Estimated by a model fitted to DFT

With ML-estimated r2SCAN+rVV10, we obtain for a hexagonal Re(0001)/hexagonal TaSi2(0001) junction a work of separation W_sep of 5.68 J/m^2.
Calculations on Ccce AuSn4(001) on P-3m1 Ti2O(10-10) with ML-estimated r2SCAN+rVV10 yield a work of separation W_sep of 3.02 J/m^2.